Approximate values from a learned model (not first-principles results).

With an ML model of a learned potential, we obtain for amorphous Si$_{17}$As$_9$Te$_{74}$ a density of 4.9 g/cm^3. With ML-r2SCAN, we obtain for Pd and Tl on each other's sites in tetragonal Y$_4$PdTl$_3$ (P4/mmm, No. 123) (charge: 0) a formation energy of a pair of neighbouring anti-site defects of 0.5 eV.